compound; theory; remark; estimated Tauc gap [eV]
(Al2O3)0.537(La2O3)0.315(SiO2)0.148 glass; ML-r2SCAN with HSE06's shift; "a learned potential made the glass; this method failed a lab check"; 6.05
(SrO)0.59(HfO2)0.41 glass; ML-r2SCAN with HSE06's shift; "a learned potential made the glass; this method failed a lab check"; 5.03
HfO2–TiO2–TeO2 glass (70 mol% HfO2, 19 mol% TiO2, 11 mol% TeO2); ML-r2SCAN with HSE06's shift; "a learned potential made the glass; this method failed a lab check"; 4.13
amorphous Si87Ca13 oxynitride with 83% N; ML-r2SCAN with HSE06's shift; "a learned potential made the glass; this method failed a lab check"; 4.65